| crystal | space group | system | method | result |
|---|---|---|---|---|
| LaAu₂Al₂ (112) | I4/mmm | - | an ML model of the study of adsorption in HSE06+D4 (starting from r²SCAN's structures) | adsorption energy of H by HSE06+D4 -0.6 eV |
| Sc₆Ni₁₂Sb₉Te₂₅Pd₈ (101̄0) | P3m1 | - | ML-DFT (r2SCAN) | adsorption energy of H2O by r2SCAN -0.9 eV |
| Y3InSe6 | Pmn21 | (010) surface | an ML model of the study of adsorption in HSE06+D4 (starting from r²SCAN's structures) | adsorption energy of H by HSE06+D4 0.5 eV |
| Y5Fe4Co3Sb2Ru | Cm | (010) surface | ML-DFT (r2SCAN) | adsorption energy of CO by r2SCAN -2.7 eV |
| In2B3As5 | Pmn21 | (010) surface | an ML model of the study of adsorption in HSE06 (starting from r²SCAN+rVV10's structures) | adsorption energy of S by HSE06 0.1 eV |
| Li₂CaSiS₄ (102) | I4̄2m | - | an ML model of the study of adsorption in HSE06 (starting from r²SCAN's structures) | adsorption energy of CO by HSE06 -0.3 eV |
| GePS (311) | Fddd | - | an ML model of the study of adsorption in HSE06+D4 (starting from r²SCAN's structures) | adsorption energy of Cl by HSE06+D4 -0.5 eV |
| KTi2N2 | I4/mmm | (001) surface | ML-RPBE | adsorption energy of CO by RPBE -0.6 eV |
| SrTi₂C₃ (011) | Immm | - | ML-RPBE | adsorption energy of N by RPBE -0.9 eV |
| SrNi₃As₂ (100) | C2/m | - | ML-BEEF-vdW, on RPBE's structures | adsorption energy of H by BEEF-vdW -0.3 eV |
| KAg₉Al₂ (112) | I4₁/amd | - | an ML model of the study of adsorption in HSE06 (starting from r²SCAN's structures) | adsorption energy of OH by HSE06 -1.0 eV |
| Fe2Ge | P-62m | (11-21) surface | an ML model of the study of adsorption in HSE06 (starting from r²SCAN's structures) | adsorption energy of H2O by HSE06 -0.5 eV |
| Mo₃Cr₃C (331) | Fd3̄m | - | an ML model of the study of adsorption in HSE06+D4 (starting from r²SCAN's structures) | adsorption energy of H by HSE06+D4 -1.3 eV |
| HfTi₂N₄ (110) | Cmcm | - | ML-RPBE | adsorption energy of N by RPBE 1.2 eV |
| TaFePt2 | I4/mmm | (112) surface | an ML model of the study of adsorption in HSE06 (starting from r²SCAN's structures) | adsorption energy of H2O by HSE06 -0.8 eV |
| Nb₄P₃N (202̄1) | P3̄1m | - | ML-RPBE | adsorption energy of O by RPBE -1.1 eV |